NbO2(IO3) (space group P2) was studied in ML-r2SCAN+D4, where its estimated energy gap equals 2.89 eV.